Surrogate-model predictions

With surrogate r²SCAN+rVV10, we obtain for a Th(100) (Fm-3m)/Ti3O(0001) (P-31c) stack a work of separation W_sep of 3.04 J/m2.

Calculations on Cmcm BaPd(010) on P-6m2 WN(0001) with surrogate r²SCAN+rVV10 yield a work of separation W_sep of 2.9 J/m2.

With surrogate r²SCAN+rVV10, we obtain for a Sr3V2O8(0001) (R-3m)/KO(111) (Cmce) stack a work of separation W_sep of 0.64 J/m2.

Calculations on a TiRe(110) (Pm-3m)/NiB(010) (Cmcm) stack with surrogate r²SCAN+rVV10 yield a work of separation W_sep of 5.24 J/m2.

With surrogate r²SCAN+rVV10, we obtain for a CuAu3(110) (Pm-3m)/Nb2GaC(0001) (P63/mmc) stack a work of separation W_sep of 3.93 J/m2.

With surrogate r²SCAN+rVV10, we obtain for a ScB12(111) (Fm-3m)/TiRe(110) (Pm-3m) stack a work of separation W_sep of 6.56 J/m2.

With surrogate r²SCAN+rVV10, we obtain for a CaZrO3(010) (Pnma)/AgBr(100) (Fm-3m) stack a work of separation W_sep of 1.01 J/m2.

Calculations on a NdHg(110) (Pm-3m)/TaO2(101) (P42/mnm) stack with surrogate r²SCAN+rVV10 yield a work of separation W_sep of 1.99 J/m2.

Calculations on R-3 NaBiO3(0001) on R3m MoS2(0001) with surrogate r²SCAN+rVV10 yield a work of separation W_sep of 0.33 J/m2.

Calculations on Fddd TiSi2(001) on Pm-3m NbRh3(111) with surrogate r²SCAN+rVV10 yield a work of separation W_sep of 5.03 J/m2.

Calculations on a ScS(100) (Fm-3m)/La2Sn2O7(100) (Fd-3m) stack with surrogate r²SCAN+rVV10 (remark: this method failed a lab check: work of separation) yield a work of separation W_sep of 3.06 J/m2.

With surrogate r²SCAN+rVV10, we obtain for a Pt3Ge2(100) (Pnma)/Ca3BiN(110) (Pm-3m) stack (remark: this method failed a lab check: work of separation) a work of separation W_sep of 1.94 J/m2.

With surrogate r²SCAN+rVV10, we obtain for Pnma ZrGe(001) on Immm RbO(011) (remark: this method failed a lab check: work of separation) a work of separation W_sep of 0.7 J/m2.

Calculations on Pa-3 PdAs2(100) on P-6m2 WN(0001) with surrogate r²SCAN+rVV10 yield a work of separation W_sep of 3.29 J/m2.

With surrogate r²SCAN+rVV10, we obtain for a Nb3Sn(100) (Pm-3n)/Cu(100) (Fm-3m) stack a work of separation W_sep of 3.15 J/m2.

With surrogate r²SCAN+rVV10, we obtain for a NbO(110) (Pm-3m)/BaZrO3(110) (Pm-3m) stack (remark: this method failed a lab check: work of separation) a work of separation W_sep of 2.4 J/m2.

Calculations on a Hf2Si(001) (I4/mcm)/NbAs(101) (I41md) stack with surrogate r²SCAN+rVV10 yield a work of separation W_sep of 3.79 J/m2.

Calculations on a NbRu(101) (P4/mmm)/AgInO2(11-20) (R-3m) stack with surrogate r²SCAN+rVV10 (remark: this method failed a lab check: work of separation) yield a work of separation W_sep of 2.95 J/m2.

Calculations on a BiVO4(010) (C2/c)/GeSb2Te4(0001) (R-3m) stack with surrogate r²SCAN+rVV10 yield a work of separation W_sep of 0.31 J/m2.

Calculations on Fm-3m LaSb(100) on R-3m Ti5Al2C3(0001) with surrogate r²SCAN+rVV10 yield a work of separation W_sep of 2.3 J/m2.

Calculations on Im-3m Nb(100) on P6/mmm SrPd5(0001) with surrogate r²SCAN+rVV10 yield a work of separation W_sep of 4.68 J/m2.

With surrogate r²SCAN+rVV10, we obtain for P-6m2 InSe(0001) on Fm-3m AgBr(111) a work of separation W_sep of 0.37 J/m2.

With surrogate r²SCAN+rVV10, we obtain for P63/mmc MgMoN2(10-12) on C2/m Al2O3(100) a work of separation W_sep of 0.95 J/m2.

With surrogate r²SCAN+rVV10, we obtain for a Hf5Al3N(10-10) (P63/mcm)/AlP(110) (F-43m) stack (remark: this method failed a lab check: work of separation) a work of separation W_sep of 1.99 J/m2.